Approximate values from a learned model for real and hypothetical materials (not simulated directly):

When MnTiSn(PO4)3 in R3c is calculated with ML-r2SCAN+U, the electron effective mass in the ab plane is 23.0 m_0. When Co4SiMnAs2 in No. 63 is calculated with ML-r2SCAN+rVV10, the net spin moment is 0.494 μB per atom. When Be2ZnS3 in P3m1 is calculated with ML-r2SCAN, the r2SCAN band gap without spin-orbit coupling is 3.25 eV. We ran ML-r2SCAN with spin–orbit coupling on VAg2RbO4 in No. 121 and found that its r2SCAN gap with SOC is 1.69 eV. We ran ML-r2SCAN+rVV10 on a BaNbO3 (100) [Pm-3m]/barium hydride chloride (001) [P4/nmm] stack and found that its shortest nearest-neighbour distance across the interface is 2.76 angstrom. We ran ML-r2SCAN+rVV10 on Ca3Al2Sb4 in C2/m and found that its reflectance at 450 nm is 46.0 %. When Ni4La11Si6 in No. 12 is calculated with ML-r2SCAN, the average interband ε₂ between 800 and 2500 nm is 32.0. We ran ML-r2SCAN on TlInTi3Si2 in No. 44 and found that its stiffness matrix element C13 is 65 GPa.